Ga(010)–MoTe<sub>2</sub> monolayer interface / ML-r2SCAN+rVV10 with HSE06 band edges (remark: this method failed a lab check) / electron Schottky barrier 0.55 eV
Sr<sub>x</sub>Ca<sub>1−x</sub>TiO<sub>3</sub> (x = 0.5)–Ca<sub>0.5</sub>Pb<sub>0.5</sub>Hf<sub>0.75</sub>Ti<sub>0.25</sub>O<sub>3</sub> heterointerface, coherently strained to (001)-oriented LaScO<sub>3</sub> / an ML model of a dielectric-dependent hybrid with spin–orbit coupling (remark: this method failed a lab check) / conduction band offset (second layer relative to the first layer) 0.74 eV